Estimates, from a fitted model

ML-estimated bandgap [electron volts]:
I2La6Nd6O23Pb4: 3.11
CdO0.01Te0.99Sb0.01 (space group F-43m): 1.40
Al0.7Ga0.3P: 2.44
Cr2O13Ta4: 2.39
NbAgMo0.02Se1.98O7: 3.02
BrCsO2 (space group Cmcm): 3.31
O2P: 6.58
InAs0.62P0.38: 0.73
BaCuMnS3: 1.31
InSb1.9Bi0.1Se4Br: 1.34
AgKS4Si: 2.72
BaLiP0.96Sb0.04: 1.54
NdO3: 3.63
CsPbI0.36Cl2.64: 2.60
CdFe2Se4: 0.58
MgNO2Ta (space group Pnma): 2.73
As0.5BaFP0.5Zn: 1.45
Cd3ClIS2: 2.69
Sr0.99Eu0.01HBr: 4.06
O6PrVZr: 3.01
Sr0.1Eu0.9ZnPO: 1.11
CoH2N4Si2: 3.35
CoCsO4Ta: 2.98
Ba4Cl2S9Si3: 3.81
NaMg0.25Cd0.75Sb (space group P4/nmm): 0.58
Dy2S2SnSrTe4: 0.97
AgCsLu2Se4: 1.83
EuIn0.4B1.6S4: 2.17
KSe4SiSm: 2.60
CsBi0.01Sb0.99S2: 2.35
BiCoTi: 0.77
AlSmSeCl4 (space group I-4): 3.96